# Approximate values from a learned model

Formula; Symmetry; Theory; Result
In0.4375Al0.5625As0.75P0.25/In0.1875Ga0.8125As0.875P0.125 on GaAs(110); -; ML-HSE06 + spin-orbit coupling; estimated energy gap of In0.1875Ga0.8125As0.875P0.125 1.20 eV
Si0.40625Ge0.59375/Ga0.03125Ge0.96875 heterojunction, coherently strained to (001)-oriented Si0.75Ge0.25; -; ML-HSE06 + spin-orbit coupling; estimated energy gap of Ga0.03125Ge0.96875 0.556 eV
cubic Sc9Zn4Ga9Cu2; #216; ML-DFT (r2SCAN); real permittivity ε′ at 633 nm -1.2
ScGaZr6; P-4m2; ML-DFT (r2SCAN); −Re(ε)/Im(ε) at a wavelength of 633 nm 0.21